Estimates, from a fitted model

Each compound, then its ML-estimated band gap energy [eV]
BaFe2Se3.76Te0.24 0.60
Be4Ag2B4O11 4.39
GdH2BrO5 4.95
Na3TmN2 1.71
Ag0.65Bi0.45Cl0.12I1.88 1.63
SmScS3 1.98
Cu2ZnSn0.36Si0.64S4 2.24
Mg0.4Cd0.6Se 2.63
Zn(BiTe2)2 (I-4, #82) 0.39
Ba3Sm2Te7 1.05
Mg0.6Co0.4O (Fm-3m) 3.38
Ge0.8Sn0.2O2 4.28
Cs1.6K0.4NaGdI6 3.37
Cu2HgWO6 2.32
Ru2Ni(ClO4)2 1.57
Rb2CrCuS4 (Fddd, #70) 1.44